Estimates for ideal, clean interfaces

{"compound": "I4/mcm Cr5B3(101) on Pm-3m ZrRh3(110)", "method": "surrogate r²SCAN+rVV10", "W_sep [J/m^2]": 5.38}
{"compound": "praseodymium oxyiodide (001)/zirconium silicate (110) junction", "method": "surrogate r²SCAN+rVV10", "W_sep [J/m^2]": 0.26}
{"compound": "cobalt disilicide (110)/bismuth orthosilicate (110) junction", "method": "surrogate r²SCAN+rVV10", "remark": "this method failed a lab check: work of separation", "W_sep [J/m^2]": 1.2}
{"compound": "Cmcm Nb2B3(010) on Fm-3m Ir2P(110)", "method": "surrogate r²SCAN+rVV10", "W_sep [J/m^2]": 4.58}
{"compound": "thallium (0001) bonded to beryllium oxide (10−10)", "method": "surrogate r²SCAN+rVV10", "remark": "this method failed a lab check: a work of adhesion's change between two substrates", "W_sep [J/m^2]": 0.45}
{"compound": "R-3m Ba3P2O8(0001) on R-3m AgScO2(0001)", "method": "surrogate r²SCAN+rVV10", "W_sep [J/m^2]": 1.13}
{"compound": "Ru7B3 (0001)/bismuth iridate (111) junction", "method": "surrogate r²SCAN+rVV10", "W_sep [J/m^2]": 3.35}
{"compound": "Fm-3m HgF2(100) on R3c LiNbO3(11-20)", "method": "surrogate r²SCAN+rVV10", "W_sep [J/m^2]": 1.86}
{"compound": "titanium aluminide (101)/Bi4Se3 (0001) junction", "method": "surrogate r²SCAN+rVV10", "W_sep [J/m^2]": 1.88}
{"compound": "scandium dodecaboride (100)/cobalt distannide (101) junction", "method": "surrogate r²SCAN+rVV10", "W_sep [J/m^2]": 1.87}
{"compound": "InGaAs2 (100) [zincblende (110)]/Cu2ZnSiTe4 (110) junction", "method": "surrogate r²SCAN+rVV10", "W_sep [J/m^2]": 0.75}
{"compound": "mercury polonide (110)/dititanium carbide (100) junction", "method": "surrogate r²SCAN+rVV10", "W_sep [J/m^2]": 2.17}